Output of a DFT surrogate for materials that may not exist (not first-principles results):

When Y on Ba's site in BaSr2O3 (space group Immm) is calculated with ML-DD-RSH-CAM (remark: further charges may be stable), the (+/0) CTL above the VBM is 5.33 eV.
We ran ML-r2SCAN+rVV10 with HSE06 band edges on a Vac_{H} center in C6H4N4O3Mg (space group P21/c) (remark: further charges may be stable) and found that its (+/0) CTL above the VBM is 2.26 eV.
We ran ML-r2SCAN+rVV10 on monolayer GeS on Ga(010) and found that its unrelaxed interfacial cleavage energy is 1.12 J m⁻².
When non-crystalline Si0.09As0.3Se0.61 is calculated with ML-r2SCAN+D3 (remark: a learned potential made the glass), the formation energy is -0.12 eV/atom.
When amorphous As32Ge12Sc56 is calculated with ML-r2SCAN with HSE06's shift (remark: a learned potential made the glass; this method failed a lab check), the estimated band gap energy by the Tauc method is 2.44 eV.
We ran ML-r2SCAN on a neutral O vacancy in ZnTiO3 (space group R3c) (O-rich) and found that its formation energy E_f is 5.32 eV.
When Pd4AgGa (space group C2/m) is calculated with ML-r2SCAN, the E_f is -0.32 eV/atom.
When ZrO(C2O4) (space group P4/nmm) is calculated with ML-r2SCAN+rVV10, the estimated band gap Eg is 2.81 eV.
When non-crystalline Ga0.09Ge0.46Te0.21S0.24 is calculated with ML-r2SCAN+D3 (remark: a learned potential made the glass), the estimated band gap excluding tail states is 1.28 eV.
When Pm on Ca's site in Ca4As2O9 (space group P21/c) is calculated with ML-DD-RSH-CAM (remark: further charges may be stable; 4f levels left out), the (+/0) CTL above the VBM is 6.47 eV.
When K3Li3AlGe2O9 (space group Pna21) is calculated with ML-r2SCAN, the G is 27.8 GPa.
We ran ML-HSE06 with spin–orbit coupling on the interface of Si1−xGex (x = 0.03125) with Si, pseudomorphic on Si0.8125Ge0.1875(001) (remark: this method failed a lab check) and found that its ΔEc (Si relative to Si0.96875Ge0.03125) is -0.02 eV.
When ScRu2IrC (space group P4/mmm) is calculated with ML-r2SCAN, the E_f is -0.40 eV/atom.
We ran ML-r2SCAN+rVV10 on HfThP2S8 (space group P3121) (remark: without LO-TO splitting) and found that its highest Γ-point phonon frequency is 605 cm⁻¹.
We ran ML-r2SCAN+rVV10 on RbNa2Bi (space group Fm-3m) and found that its estimated band gap Eg is 0.60 eV.
We ran ML-r2SCAN on a neutral O vacancy in BaSr2Mn2O7 (space group R-3m) (O-rich) and found that its formation energy E_f is 3.08 eV.
When SrNbO2P (space group P312) is calculated with ML-HSE06, the high-frequency relative permittivity is 7.92.
When Ca24Sn8AsP3F4 (space group R3m) is calculated with ML-r2SCAN, the mean κ_lat at 300 K with no phonon–isotope scattering (r2SCAN phonon BTE) is 1.07 W/(m K).
When monolayer α-In2Se3 (octahedral In down) on Mg(10-10) is calculated with ML-r2SCAN+rVV10, the unrelaxed interfacial cleavage energy is 2.40 J m⁻².
When bilayer HfNBr (space group 59) is calculated with ML-r2SCAN+rVV10 (remark: this method failed a lab check), the work of adhesion (Wad) is 0.254 J m⁻².
When MgSiAs2 (space group I-42d) is calculated with ML-r2SCANh, the static k value is 10.4.
When amorphous S12Se61Sc27 is calculated with ML-r2SCAN+rVV10 (remark: a learned potential made the glass), the formation energy is -1.07 eV/atom.
When Mo on W's site in Sr3W2O9 (space group C2/c) is calculated with ML-DD-RSH-CAM (remark: further charges may be stable), the (0/-) CTL above the VBM is 4.36 eV.
When SrFeSi2O6 (space group C2221) is calculated with ML-r2SCAN+U, the me* is 0.60 m_e.
When Sc4Ta2C5 (space group C2/m) is calculated with ML-r2SCAN, the bulk modulus B is 172 GPa.
We ran ML-r2SCAN+rVV10 on non-crystalline Ta0.61Mg0.33Si0.06O1.975 (remark: a learned potential made the glass) and found that its Young's modulus of elasticity is 101 GPa.
We ran ML-HSE06 on MoMn2WN4 (space group I-42m) and found that its estimated band gap Eg is 0.08 eV.
We ran ML-r2SCAN on a Vac_{O}[0] center in Tl7La8O28 (space group R-3m) (O-rich) and found that its formation energy E_f is -0.53 eV.
We ran ML-r2SCAN on the (100) surface of SrZn2Al2N4 (space group I4/m) and found that its surface energy σ is 1.51 J m⁻².
We ran ML-r2SCAN on the (10-10) surface of YThO2N (space group P3m1) and found that its VBM depth below vacuum is 4.22 eV.
When C12H13N3 (space group P-1) is calculated with ML-r2SCAN+rVV10, the E_f is -0.01 eV/atom.
When the interface of Al0.0625Ga0.9375As0.4375Sb0.5625 with In0.5Al0.125Ga0.375As, pseudomorphic on InP(001) is calculated with ML-HSE06 with spin–orbit coupling (remark: this method failed a lab check), the ΔEv (Al0.0625Ga0.9375As0.4375Sb0.5625 relative to In0.5Al0.125Ga0.375As) is 0.48 eV.